* MgB4N4 [P-3m1]: ML-HSE06 predicted electronic band gap 2.8 eV
* MoNb4O13 [P-1]: ML-PBE0 predicted electronic band gap 4.0 eV
* SnSi2O5 [Amm2]: ML-DD-RSH-CAM with spin-orbit coupling predicted electronic band gap 5.9 eV
* Rb2Na2CaCl2F4 [Cm]: ML-HSE06 predicted electronic band gap 6.8 eV
* MnAu5SnGe [Pm]: ML-HSE06 predicted electronic band gap 0.0 eV
* Pb4CaS5 [R3m]: ML-HSE06+D3 predicted electronic band gap 1.3 eV
* CH3MgO3 [R-3c]: ML-HSE06 predicted electronic band gap 6.7 eV
* WPdPbO6 [P1]: ML-HSE06 predicted electronic band gap 2.1 eV
* Li3CoNiS12O33 [Cmcm]: ML-HSE06 predicted electronic band gap 3.8 eV
* Ag3IBr2 [Cm]: ML-HSE06 predicted electronic band gap 2.3 eV
* Sc3As5O12 [I-43m]: ML-HSE06 predicted electronic band gap 4.6 eV
* MgSe [P3_121]: ML-HSEsol predicted electronic band gap 3.3 eV
* ThCu2Ba2Se5 [C2/m]: ML-HSE06 predicted electronic band gap 1.4 eV
* VBaSi2O6 [P3]: ML-HSE06 predicted electronic band gap 3.1 eV
* In3Ga2Mg4 [P-1]: ML-HSE06 predicted electronic band gap 0.0 eV
* TaO2F [Cc]: ML-HSE06 predicted electronic band gap 4.3 eV